Q: What does ML-r2SCAN give for CsBe₂Al₇V₂O₁₈ (#166)?
A: The hole eff. mass is 4.1 m_e.

Task: estimate the ML-r2SCAN result for Rb₂Ca₇Ta₂As₆O₂₈ (#2).
Answer: hole eff. mass 20.0 m_e

Task: estimate the ML-r2SCAN result for Be₃SnI₄F₄ (#99).
Answer: hole eff. mass 0.80 m_e

Q: What does ML-r2SCAN give for AlTi₂O₄N (#63)?
A: The hole eff. mass is 1.47 m_e.

Q: What does ML-r2SCAN give for RbAuO₂ (#63)?
A: The hole eff. mass is 2.53 m_e.

Task: estimate the ML-r2SCAN+rVV10 result for KMgHF₂ (#51).
Answer: hole eff. mass 1.98 m_e

Task: estimate the ML-r2SCAN result for NaZrVO₅ (#15).
Answer: hole eff. mass 2.64 m_e

Q: What does ML-r2SCAN give for K2La4O4Te3 (I4/mmm)?
A: The hole eff. mass is 0.81 m_e.

Q: What does ML-r2SCAN give for Ca4(CN2)N2 (Pnma)?
A: The hole eff. mass is 4.1 m_e.

Q: What does ML-r2SCAN give for Be₂GeO₄ (#36)?
A: The hole eff. mass is 2.27 m_e.

Task: estimate the ML-r2SCAN+rVV10 result for Ca₃Mg₂P₈ (#164).
Answer: hole eff. mass 0.71 m_e

Task: estimate the ML-r2SCAN+U result for Cs₂CdMgF₆ (#225).
Answer: hole eff. mass 3.5 m_e